Surrogate-model predictions

crystal; method; remark; work of separation W_sep [J/m²]
Sb(0001)/LiNbO₂(0001) interface; ML-r²SCAN+rVV10; this method failed a lab check: work of separation; 0.5
Fd-3m YRh2(111) on Fm-3m LiBr(100); ML-r²SCAN+rVV10; this method failed a lab check: work of separation; 0.9
NiGe(101)/SrCaGe(001) interface; ML-r²SCAN+rVV10; this method failed a lab check: work of separation; 1.8
P21/m Zn3Mo2O9(001) on P-3m1 CaMg2As2(0001); ML-r²SCAN+rVV10; -; 1.1
Cu(100)/NaBr(110) interface; ML-r²SCAN+rVV10; this method failed a lab check: work of separation; 0.5